Estimates, from a fitted model

Columns: ML-estimated thermal conductivity [W/(m K)]; ML-estimated volume per atom V₀ [Å³]
LiMg0.52Zn0.48Bi, 2.98 24
Yb3B5O12, 7.6 9.8
Ba4GdB3O10, 1.52 15.2
Ho2Co12P7, 3.41 12.2
Er2Yb2Tb2Ge6O21, 3.34 13.2
K4RuO4, 1.94 18.7
P21/m Sn2OSe, 1.61 22
P-1 Na2SiS3, 1.44 23
YSbRu, 11.4 21
CsBe3I6Cl, 0.64 36
SrY2Ge3O10, 2.27 13.7
CsK2I3, 1.17 48
Dy2Te4S11, 1.15 25
La3In5O12, 4.53 14.4
PrVS4, 1.54 22
Ga0.64V1.36Se0.06, 6.0 14.1